A fitted model's guesses for possibly hypothetical materials.

ML-r2SCAN+rVV10 run on hexagonal W7TiSe16 (space group P-6m2, No. 187), interchange of one Ti atom and one W atom, charge: 0 finished: site-exchange energy for two neighboring atoms = 0.1 eV
ML-r2SCAN with HSE06's shift run on a-Al–As–Se (35 at.% Al, 24 at.% As and 41 at.% Se) (remark: a learned potential made the glass; this method failed a lab check) finished: estimated Eg (Tauc) = 2.2 eV
ML-r2SCAN+rVV10 run on LiYTiON2 (space group R3m) finished: shear modulus G = 85 GPa
ML-r²SCAN run on Cs24Ni3Ge2W6Au (space group R-3m) finished: formation energy per atom = 0.1 eV per atom
ML-r²SCAN run on (01-15) rhombohedral GaNb7 surface (space group R-3m, No. 166) finished: work function φ = 3.9 eV
ML-GGA-PBEsol run on monoclinic Y5O2 (space group C2/m, No. 12) finished: bulk modulus B = 66 GPa
ML-r²SCAN run on a-TaZrOx (Ta:Zr = 68:32) (remark: a learned potential made the glass) finished: total dielectric constant (electronic + ionic) = 20
ML-r2SCAN+rVV10 with HSE06 band edges run on monolayer MoTe2 on NiSi2(111) (remark: this method failed a lab check) finished: ΦBn = 0.6 eV
ML-r2SCAN+rVV10 run on Tl3Sb2AsSe6 (space group C2/m) finished: effective mass of electrons = 0.18 m0
ML-r2SCAN+rVV10 with HSE06 band edges run on orthorhombic SnS (100)/SiO2 (001) (P4_12_12) heterointerface, fit 2 finished: barrier height for holes going from the film to the substrate = 3.9 eV
ML-r²SCAN run on orthorhombic NaRh2O4 (space group Pmmn, No. 59), interchange of one O atom and one Rh atom, charge: 0 finished: site-exchange energy for two neighboring atoms = 4.5 eV
ML-r2SCAN+rVV10 run on amorphous Hf59Al26Ti15 oxide (remark: a learned potential made the glass) finished: Young's modulus = 149 GPa
ML-r2SCAN+rVV10 run on (010) orthorhombic Ba2HfS4 surface (space group Pnma, No. 62), from the bulk band edges finished: VBM depth below vacuum = 6.0 eV
ML-HSE run on tetragonal BaNdAlO4 (space group I4mm, No. 107) finished: ion-clamped dielectric constant = 4.0
ML-r2SCAN+rVV10 run on orthorhombic Ni3B (011)/orthorhombic BaB2Se6 (001) interface (remark: this method failed a lab check) finished: work of separation (WoS) = 1.7 J/m²
ML-r2SCAN+rVV10 run on amorphous As16Se40Te44 (remark: a learned potential made the glass) finished: density ρ = 5.1 g/cm^3
ML-r²SCAN run on ZrTi6Nb9Zn3Ru2 (space group P4/mmm) finished: bulk modulus B = 151 GPa
ML-HSE06+SOC run on In0.375Ga0.625As/In0.75Al0.25As on AlAs(001) (remark: this method failed a lab check) finished: barrier height for holes going from the first layer to the second layer = 0.0 eV
an ML model of a dielectric-dependent hybrid+SOC run on Ba0.5Pb0.5Zr0.5Ti0.5O3/LaLuO3, strained to PbZr0.5Hf0.5O3 (001) (remark: this method failed a lab check) finished: barrier height for holes going from the first layer to the second layer = 0.1 eV
ML-r2SCAN+rVV10 run on a-ZrTiYOx (Zr:Ti:Y = 50:34:16) (remark: a learned potential made the glass) finished: density ρ = 5.0 g/cm^3
ML-HSE run on (10-1) monoclinic SbMoO4F surface (space group C2/m, No. 12), from the bulk band edges finished: VBM depth below vacuum = 7.7 eV
ML-GGA-PBEsol run on Y6ZnIn2Cu2Ir2 (space group Pm) finished: ρ(300 K) = 79 uOhm cm
ML-r2SCAN+rVV10 with HSE06 band edges run on cubic Si (100)/cubic Rb2Se (110) heterointerface finished: barrier height for holes going from the film to the substrate = 1.6 eV
ML-r2SCAN+rVV10 run on Pu3SiBr3 (space group Pnma) finished: estimated electronic band gap = 0.0 eV